Machine-learning estimates, not calculations

| Crystal | Space group | System | Method | Migration barrier [eV] |
|---|---|---|---|---|
| GaAs | - | tantalum diffusing interstitially, q=+2 | estimated r2SCAN meta-GGA | 1.78 |
| bulk 2H-WSe2 | - | beryllium diffusing interstitially, q=+2 | ML-estimated HSE06 hybrid DFT | 0.93 |
| monoclinic ZrO2 | - | titanium diffusing interstitially, q=0 | estimated HSE06 hybrid DFT | 2.49 |
| ZnS | F-43m | Ta migration by the interstitial mechanism, zinc-blende, charge +2 | surrogate r2SCAN meta-GGA | 1.28 |
| CdTe | - | diffusion of the Ge_{Cd}-V_{Cd} complex, q=-2 | surrogate r2SCAN meta-GGA | 1.58 |
| GaP | - | diffusion of the Te_{P}-V_{P} complex, q=-2 | estimated r2SCAN meta-GGA | 3.36 |
| ZnO | - | diffusion of the P_{Zn}-V_{Zn} complex, q=+1 | ML-predicted r2SCAN meta-GGA | 2.88 |
| ZnTe | - | diffusion of the Sn_{Zn}-V_{Zn} complex, q=-2 | ML-HSE06 hybrid DFT | 1.49 |
| BN | F-43m | Br migration by the interstitial mechanism, zinc-blende, charge -1 | estimated HSE06 hybrid DFT | 2.73 |
| rutile SnO2 | - | manganese diffusing interstitially, q=+4 | ML-r2SCAN meta-GGA | 0.89 |
| GaSb | - | titanium diffusing interstitially, q=+2 | ML-predicted r2SCAN meta-GGA | 1.26 |
| corundum Al2O3 | - | tantalum diffusing interstitially, q=0 | surrogate r2SCAN meta-GGA | 2.22 |
| MgO | - | bromine diffusing interstitially, q=+3 | ML-predicted r2SCAN meta-GGA | 1.44 |
| Cu2O | Pn-3m | Ag migration by the interstitial mechanism, cuprite, charge +1 | ML-r2SCAN meta-GGA | 0.33 |
| bixbyite Y2O3 | - | diffusion of the P_{O}-V_{O} complex, q=-1 | ML-predicted r2SCAN meta-GGA | 2.9 |
| polar orthorhombic HfO2 | - | ruthenium diffusing interstitially, q=+3 | ML-r2SCAN meta-GGA | 3.21 |
| SiC | P63mc | Zr migration by the interstitial mechanism, 4H, charge +2 | surrogate r2SCAN meta-GGA | 2.34 |
| Ge | - | bismuth diffusing interstitially, q=0 | ML-estimated r2SCAN meta-GGA | 1.17 |
| hexagonal La2O3 | - | selenium diffusing interstitially, q=0 | ML-HSE06 hybrid DFT | 0.83 |
| α-quartz SiO2 | - | palladium diffusing interstitially, q=+2 | estimated r2SCAN meta-GGA | 0.51 |
| rutile GeO2 | - | calcium diffusing interstitially, q=+2 | ML-HSE06 hybrid DFT | 0.41 |
| BAs | F-43m | Sb migration by the interstitial mechanism, zinc-blende, charge 0 | estimated r2SCAN meta-GGA | 1.57 |
| fluorite-type CaF2 | - | beryllium diffusing interstitially, q=0 | ML-r2SCAN meta-GGA | 0.83 |
| β-Si3N4 | - | rhenium diffusing interstitially, q=0 | ML-HSE06 hybrid DFT | 0.99 |
| Si | - | iodine diffusing interstitially, q=+1 | ML-estimated r2SCAN meta-GGA | 1.8 |
| Al | Fm-3m | Ga migration by the vacancy mechanism, fcc, on Al's site, paired with a vacancy of Al | surrogate r2SCAN meta-GGA | 0.77 |
| Y3Al5O12 | Ia-3d | Ge migration by the interstitial mechanism, garnet, charge +2 | ML-estimated r2SCAN meta-GGA | 0.99 |
| LiTaO3 | R3c | As migration by the vacancy mechanism, rhombohedral, on O's site, paired with a vacancy of O, charge -1 | ML-estimated HSE06 hybrid DFT | 3.62 |
| AlN | - | platinum diffusing interstitially, q=+2 | surrogate r2SCAN meta-GGA | 1.6 |
| bixbyite Sc2O3 | - | bromine diffusing interstitially, q=+3 | surrogate r2SCAN meta-GGA | 1.94 |
| HfSiO4 | I41/amd | N migration by the interstitial mechanism, zircon-type, charge -1 | ML-HSE06 hybrid DFT | 1.37 |
| GaN | - | diffusion of the W_{Ga}-V_{Ga} complex, q=-3 | surrogate HSE06 hybrid DFT | 2.66 |